Formula	Functional	Remark	ΦBn [eV]
monolayer SnSe2 supported on TiN (110)	ML-r2SCAN+rVV10 with HSE06 band edges	this method failed a lab check	0.1
monolayer MoSSe (S side down) on Pb(100)	ML-r2SCAN+rVV10 with HSE06 band edges	this method failed a lab check	0.3
monolayer PtSe2 supported on In (101)	ML-r2SCAN+rVV10 with HSE06 band edges	this method failed a lab check	0.6
monolayer WSSe (Se side down) on Al(110)	ML-r2SCAN+rVV10 with HSE06 band edges	this method failed a lab check	0.7
monolayer MoSSe (S side down) supported on NiTe2	ML-r2SCAN+rVV10 with HSE06 band edges	this method failed a lab check	0.4
monolayer GeS supported on Al (110)	ML-r2SCAN+rVV10 with HSE06 band edges	this method failed a lab check	0.9
monolayer MoSSe (Se side down) supported on ZrSiSe	ML-r2SCAN+rVV10 with HSE06 band edges	this method failed a lab check	1.3
monolayer HfS2 supported on Ni (111)	ML-r2SCAN+rVV10 with HSE06 band edges	this method failed a lab check	0.4